Neural-network predictions (not simulated directly):

1. GdSi<sub>2</sub>Bi<sub>3</sub>Ru<sub>2</sub>O<sub>15</sub> (P1): ML-r2SCAN+rVV10 electron effective mass 2.61 m_0
2. PtSi (101)/Cr<sub>2</sub>AlC (0001), coincidence cell 2: ML-r2SCAN+rVV10 (remark: this method failed a lab check) ideal work of separation 4.43 J m-2
3. BaSrRb<sub>2</sub>Se<sub>2</sub>F<sub>2</sub> (P4mm): ML-HSE06 estimated bandgap 3.53 eV
4. K<sub>2</sub>SrP<sub>4</sub>O<sub>12</sub> (I-4), hydrogen on the oxygen site, in the growth that favours it most: ML-r2SCAN with HSE06 band edges (remark: further charges may be stable) formation energy (E<sub>F</sub> = E<sub>g</sub>/2) 1.54 eV
5. tetragonal BaTiO<sub>3</sub> (100)/InS (010): ML-r2SCAN+rVV10 (remark: this method failed a lab check) ideal work of separation 0.84 J m-2
6. SrAcEuO4 (P4/nnc): ML-r2SCAN+U (remark: without LO-TO splitting) highest-frequency Γ mode without LO–TO splitting 551 cm-1
7. MnPr<sub>2</sub>O<sub>6</sub> (P-1), oxygen-site vacancy: ML-HSE06 (remark: further charges may be stable; 4f levels left out) charge-state transition level (+/0) referenced to the VBM 1.22 eV
8. ThRu<sub>2</sub>P<sub>2</sub> (P3<sub>2</sub>21): ML-r2SCAN high-frequency dielectric constant ε<sub>∞</sub> (r2SCAN) 29.5
9. MnNi2Al4 (R-3m), (01-12) surface: ML-r2SCAN vacuum work function 4.32 eV
10. (NH<sub>4</sub>)<sub>5</sub>RbTa<sub>6</sub>Br<sub>20</sub>(20-1) slab (Cm): ML-r2SCAN γ<sub>surf</sub> 0.06 J m-2
11. PdAs<sub>2</sub> on a Si (001) substrate, with interfacial Ga: ML-r2SCAN interface energy 0.71 J m-2
12. BaY<sub>2</sub>Mg<sub>9</sub> (R3m): ML-r2SCAN plasma frequency ω<sub>p</sub> 2.93 eV
13. Cs<sub>6</sub>Sc<sub>3</sub>Bi<sub>7</sub>Au<sub>6</sub> (R32), bismuth self-interstitial, in the growth that favours it most: ML-r2SCAN+rVV10 with HSE06 band edges (remark: further charges may be stable) formation energy (E<sub>F</sub> = E<sub>g</sub>/2) 1.37 eV
14. junction between β-Y<sub>2</sub>O<sub>3</sub> and β-(In<sub>x</sub>Ga<sub>1−x</sub>)<sub>2</sub>O<sub>3</sub> (x = 0.125) grown on β-Al<sub>0.5</sub>Ga<sub>1.5</sub>O<sub>3</sub>(010): an ML model of a dielectric-dependent hybrid + spin-orbit coupling (remark: this method failed a lab check) CBM of β-In<sub>0.25</sub>Ga<sub>1.75</sub>O<sub>3</sub> relative to β-Y<sub>2</sub>O<sub>3</sub> -2.00 eV
15. BaAlF5 (P-1): ML-r2SCAN estimated bandgap 7.71 eV
16. InCTe(10-10) slab (P-6m2): ML-r2SCAN vacuum work function 4.51 eV